# Values estimated by a neural network for known or invented materials

Calculations on Ba$_{2}$NaGeSN$_{13}$ in P1, no. 1 with ML-r²SCAN yield a Frohlich coupling strength for holes of 10.3.
With ML-r²SCAN, we obtain for OsIn$_{2}$ intermetallic in Fddd, no. 70 a Frohlich coupling strength for holes of 0.50.
With ML-r²SCAN+rVV10 and r²SCAN, we obtain for the scandium sulfide Sc$_{2}$S$_{3}$ in P2$_{1}$/c, no. 14 a Frohlich coupling strength for holes of 1.13.
With ML-r²SCAN, we obtain for the yttrium aluminum nitride Y$_{2}$AlN$_{3}$ in C2/c, no. 15 a Frohlich coupling strength for holes of 1.77.